Machine-learning estimates for materials that may not exist (not simulated directly):

tetragonal AgZn2GaS4 in No. 121 by ML-r²SCAN+rVV10 → G 27 GPa
SmRh3Si2 in P1 by ML-r²SCAN → G 75 GPa
Ca2NiAgAs in P4/mmm by ML-r²SCAN → G 30 GPa
triclinic NiMnTe6 in No. 2 by ML-r²SCAN → G 16 GPa
orthorhombic Nb2VSn in No. 40 by ML-r²SCAN → G 49 GPa
monoclinic Rb2S4O6·2H2O in No. 5 by ML-r²SCAN → G 8 GPa
Cs5Bi4InSe2S8 in R-3m by ML-r²SCAN+rVV10 → G 22 GPa
orthorhombic Er3Ta2Ga4Sn8C4 in No. 57 by ML-r²SCAN → G 59 GPa
Mg16Se8S7O in R3 by ML-r²SCAN → G 25 GPa
ZnU3N4 in Pm-3m by ML-r²SCAN+rVV10 → G 84 GPa
ZrP2O7 in P21/c by ML-r²SCAN → G 33 GPa
monoclinic YAsO4 in No. 11 by ML-r²SCAN+rVV10 → G 51 GPa